These calculated values have been blurred a little, so none is exact

1. bixbyite In2O3 (Ia-3), Ti on In's site next to interstitial O: approximate hybrid DFT (HSE06) binding energy (positive if they attract) (between neutral defects) 0.67 eV
2. zinc-blende gallium monoarsenide, Li_i–V_Ga complex: approximate hybrid DFT (HSE06) (remark: the atom fills the vacancy; v_Ga can rearrange into a lower defect) binding energy (positive if they attract) (Fermi level at mid-gap) 2.26 eV
3. diamond-cubic germanium (Fd-3m), Ga_Ge–Ga_Ge complex: approximate hybrid DFT (HSE06) (remark: Ga_Ge–Ga_Ge(-1) may not be converged) transition level above valence band (-1/-2) 0.25 eV
4. alpha-quartz silicon(IV) oxide, Mg_Si–Ga_Si complex: approximate hybrid DFT (HSE06) transition level above valence band (-1/-2) 3.71 eV
5. wurtzite ZnO (P63mc), F on O's site next to Na on Zn's site: approximate hybrid DFT (HSE06) (remark: a level of Na_Zn may be missing) binding energy (positive if they attract) (F_O(+1) + Na_Zn(-1) → F_O–Na_Zn(0)) 0.64 eV
6. fluorite calcium difluoride, F_i: approximate hybrid DFT (HSE06) transition level above valence band (0/-1) 2.11 eV
7. wurtzite AlN (P63mc), C on N's site next to Ca on Al's site: approximate hybrid DFT (HSE06) (remark: C_N–Ca_Al(+4) may not be converged) transition level above valence band (+4/0) 0.88 eV
8. 4H-carborundum, F_C–B_Si complex: approximate hybrid DFT (HSE06) binding energy (positive if they attract) (between neutral defects) 4.18 eV
9. zinc-blende GeSi, F_i–V_Ge complex, ordered alloy: approximate hybrid DFT (HSE06) (remark: v_Ge–F_i(+1) can rearrange into a lower defect; v_Ge–F_i can rearrange into a lower defect; v_Ge(0) can rearrange into a lower defect; F_i(+1) can rearrange into a lower defect; F_i can rearrange into a lower defect) binding energy (positive if they attract) (Fermi level at the valence band's top) 2.28 eV
10. cuprite (red copper oxide), H_i–Cl_O complex: approximate hybrid DFT (HSE06) binding energy (positive if they attract) (Cl_O(0) + H_i(0) → Cl_O–H_i(0)) 1.36 eV
11. ferroelectric orthorhombic hafnium(IV) oxide, Mg_Hf–C_O complex: approximate hybrid DFT (HSE06) binding energy (positive if they attract) (C_O(+1) + Mg_Hf(-2) → C_O–Mg_Hf(-1)) 1.19 eV
12. cubic yttrium sesquioxide (Ia-3), Hf_Y–Hf_Y complex: approximate hybrid DFT (HSE06) transition level above valence band (+2/+1) 5.6 eV
13. β-trisilicon tetranitride, Mg_Si–Mg_Si complex: approximate hybrid DFT (HSE06) transition level above valence band (-2/-3) 2.43 eV
14. wurtzite gallium mononitride (P63mc), Sc_Ga–P_N complex: approximate hybrid DFT (HSE06) (remark: P_N–Sc_Ga(+6) can rearrange into a lower defect; P_N–Sc_Ga(+6) may not be converged) binding energy (positive if they attract) (P_N(+1) + Sc_Ga(0) + 5 h⁺ → P_N–Sc_Ga(+6)) -0.12 eV
15. zinc-blende cadmium(II) telluride, interstitial Ni diffusion, q=+1, unpaired electrons: 1: approximate DFT (r2SCAN) (remark: The search reached its limit of time before it had tried every likely hop, so a lower path is likelier than usual) migration barrier (in all three dimensions) 0.41 eV
16. indium gallium zinc oxide (InGaZnO4) (P2/m), F_i–Al_Ga complex, ordered alloy: approximate hybrid DFT (HSE06) (remark: Al_Ga–F_i(+1) can rearrange into a lower defect; Al_Ga–F_i can rearrange into a lower defect; F_i(+1) can rearrange into a lower defect; F_i can rearrange into a lower defect) binding energy (positive if they attract) (Al_Ga(0) + F_i(+1) → Al_Ga–F_i(+1)) 0.11 eV
17. sinoite (disilicon dinitride oxide), C_N–C_N complex: approximate hybrid DFT (HSE06) binding energy (positive if they attract) (C_N(-1) + C_N(-1) → C_N–C_N(-2)) -0.96 eV
18. bcc elemental tantalum, Ta-vacancy-assisted migration of Ta-site Pd: approximate DFT (r2SCAN) migration barrier (in all three dimensions) 2.31 eV
19. θ-aluminum(III) oxide, interstitial Ni diffusion, q=0: approximate DFT (r2SCAN) migration barrier (along [0 1 0]) 0.53 eV
20. zircon-type ZrSiO4, interstitial Sb diffusion, q=-1: approximate DFT (r2SCAN) migration barrier (along [0 0 1]) 0.8 eV
21. c-elemental silicon, Cu_i–Sn_Si complex: approximate hybrid DFT (HSE06) binding energy (positive if they attract) (between neutral defects) -0.41 eV
22. β-gallium sesquioxide, Ca_Ga: approximate hybrid DFT (HSE06) transition level below conduction band (+1/0) 3.5 eV
23. rutile tin(IV) oxide, interstitial Fe diffusion, q=+2, unpaired electrons: 4: approximate hybrid DFT (HSE06) (remark: In r2SCAN, at the highest saddle, a mostly filled level lies 0.29 eV above the host's conduction edge, so with that method's gap the defect may not hold this charge there) migration barrier (along [0 0 1]) 0.18 eV
24. hexagonal lanthanum sesquioxide, La-vacancy-assisted migration of La-site Al, q=-3: approximate DFT (r2SCAN) (remark: The lowest form's or the saddle's largest moves, in the smaller cell and then in HSE06, add up to over 0.8 Å, so HSE06's value is less sure) migration barrier (within the (0 0 1) plane) 1.8 eV